# Approximate values from a learned model

At the ML-r²SCAN+SOC level, filled skutterudite Os4ThP12 shows an energy separation of the spin-split conduction bands of 0.0 meV.